# Properties predicted by machine learning for possibly hypothetical materials (not simulated directly)

According to ML-r²SCAN with HSE06 band edges, a vanadium dopant on a Th site in thorium(IV) silicate (ThSiO4) (P2_1/c, #14) (in the growth limit that most favours this defect) (remark: further charges may be stable) has a formation energy with Fermi level in mid gap of 1.90 eV. According to an ML model of the study of a defect (r²SCAN+rVV10, against HSE06's band edges), the Cr_i defect in Ag2CdSnSe2S2 (C2, #5) (remark: further charges may be stable) has a defect's formation energy in mid-gap, under the growth that favours it of 2.29 eV. According to an ML model of the study of a defect (r²SCAN, against HSE06's band edges), the H_i defect in Cu2CdSiTe4 (I-42m, #121) (remark: further charges may be stable) has a defect's formation energy in mid-gap, under the growth that favours it of 1.64 eV. According to ML-r²SCAN+rVV10 with HSE06 band edges, the Br_Te defect in gallium monotelluride (GaTe) (C2/m, #12) (in the growth limit that most favours this defect) (remark: further charges may be stable) has a formation energy with Fermi level in mid gap of 1.02 eV. At the ML-r²SCAN with HSE06 band edges level, the Cl_O defect in La3ScO6 (Cmc2_1, #36) (in the growth limit that most favours this defect) (remark: further charges may be stable) shows a formation energy with Fermi level in mid gap of -0.12 eV. According to ML-r²SCAN with HSE06 band edges, the C_O defect in Ba6SrZr(BO3)6 (R-3, #148) (in the growth limit that most favours this defect) (remark: further charges may be stable) has a formation energy with Fermi level in mid gap of 3.80 eV. According to ML-r²SCAN+rVV10 with HSE06 band edges, the Te_Sn defect in SnTeS (P3m1, #156) (in the growth limit that most favours this defect) (remark: further charges may be stable) has a formation energy with Fermi level in mid gap of 0.63 eV. According to ML-r²SCAN+rVV10 with HSE06 band edges, the Ca_i defect in BaCa2ZnIn6S13 (C2/m, #12) (in the growth limit that most favours this defect) (remark: further charges may be stable) has a formation energy with Fermi level in mid gap of 0.61 eV. According to ML-r²SCAN with HSE06 band edges, the K_Ba defect in BaLa2PtO5 (P4/mbm, #127) (in the growth limit that most favours this defect) (remark: further charges may be stable) has a formation energy with Fermi level in mid gap of -0.92 eV. At the ML-r²SCAN with HSE06 band edges level, the Br_S defect in Y2Hf2O5S2 (I4/mmm, #139) (in the growth limit that most favours this defect) (remark: further charges may be stable) shows a formation energy with Fermi level in mid gap of -0.17 eV. At the ML-r²SCAN with HSE06 band edges level, the N_O defect in distrontium titanate (Sr2TiO4) (I4/mmm, #139) (in the growth limit that most favours this defect) (remark: further charges may be stable) shows a formation energy with Fermi level in mid gap of 1.74 eV. At the ML-r²SCAN with HSE06 band edges level, Ta on Mn's site in Mn(SeO3)2 (P21/c) (in the growth that favours it most) (remark: further charges may be stable) shows a formation energy with Fermi level in mid gap of 0.36 eV. According to an ML model of the study of a defect (r²SCAN, against HSE06's band edges), the H_i defect in BaCaZn2As3 (C2/m, #12) (remark: further charges may be stable) has a defect's formation energy in mid-gap, under the growth that favours it of 1.29 eV. According to ML-r²SCAN with HSE06 band edges, F on O's site in Zn4V2O9 (P21) (in the growth that favours it most) (remark: further charges may be stable) has a formation energy with Fermi level in mid gap of -0.16 eV. At the ML-r²SCAN+rVV10 with HSE06 band edges level, the V_Mo defect in MoPo2 (P6_3/mmc, #194) (in the growth limit that most favours this defect) (remark: further charges may be stable) shows a formation energy with Fermi level in mid gap of 2.29 eV. At the ML-r²SCAN+rVV10 with HSE06 band edges level, interstitial H in Ca5MgTe6 (C2/m) (in the growth that favours it most) (remark: further charges may be stable) shows a formation energy with Fermi level in mid gap of 2.01 eV.